Estimates, from a fitted model

Columns: ML-estimated energy gap [eV]; ML-estimated enthalpy of formation ΔH_f [eV per atom]; ML-estimated high-frequency dielectric constant
BiCoS 0.14, -0.31, 24.6
Ga2SiSnO6 3.73, -2.3, 3.58
AgRb2SbCl6 2.70, -1.4, 3.80
Hf4Sr5S13 1.94, -2.1, 6.8
Mg2Al2Se3Te1.8Zr0.2 2.70, -1.1, 5.9
VTaNa6S8 2.15, -1.2, 4.46
TaNiO3 2.71, -2.3, 5.2
BiYBa3S6 1.86, -1.9, 6.2